Estimated by a model fitted to DFT

Calculations on I4/m Ti5Se4(100) on P-421m AgYTe2(001) with ML-predicted r²SCAN+rVV10 (remark: this method failed a lab check: work of separation) yield a work of separation of 0.57 J/m².